Estimates for ideal, clean interfaces

With estimated r²SCAN+rVV10, we obtain for CuZn (110)/TiSi2 (111) (C49 type) (remark: this method has passed no lab check, and failed one on pairs that react) an interface separation energy of 2.3 J m-2.

With estimated r²SCAN+rVV10, we obtain for fcc Cu (111) deposited on face-centered cubic Pd (110) a work of separation per unit area of 3.5 J m-2.

With estimated r²SCAN+rVV10, we obtain for Fm-3m YSe(100) on P6/mmm NbAu2(10-11) a work of separation per unit area of 2 J m-2.

Calculations on face-centered cubic Au (110) deposited on chalcopyrite MgGeAs2 (100) with estimated r²SCAN+rVV10 (remark: this method failed a lab check: work of separation) yield a work of separation per unit area of 1.7 J m-2.

With estimated r²SCAN+rVV10, we obtain for cubic HfW2 (100) deposited on tetragonal Fe2B (001) a work of separation per unit area of 5.3 J m-2.

Calculations on body-centered cubic V (100) deposited on hexagonal SrIn2P2 (0001) with estimated r²SCAN+rVV10 (remark: this method failed a lab check: work of separation) yield a work of separation per unit area of 2.2 J m-2.

With estimated r²SCAN+rVV10, we obtain for tetragonal Cr5B3 (101) deposited on cubic CuCl (110) (remark: this method failed a lab check: work of separation) a work of separation per unit area of 2.1 J m-2.

With estimated r²SCAN+rVV10, we obtain for Fm-3m TbTe(100) on Fm-3m HfC(100) a work of separation per unit area of 0.9 J m-2.

Calculations on P63/mmc Ta2GaC(0001) on P63/mmc Pt2B(0001) with estimated r²SCAN+rVV10 yield a work of separation per unit area of 5.3 J m-2.

Calculations on orthorhombic V3B4 (110) deposited on orthorhombic AuSn4 (010) with estimated r²SCAN+rVV10 yield a work of separation per unit area of 2 J m-2.

Calculations on Fd-3m LuIr2(110) on R-3c AlF3(01-12) with estimated r²SCAN+rVV10 (remark: this method failed a lab check: work of separation) yield a work of separation per unit area of 1 J m-2.

With estimated r²SCAN+rVV10, we obtain for orthorhombic Cu3Ge (001) deposited on oP10-CrB4 (101) a work of separation per unit area of 2.5 J m-2.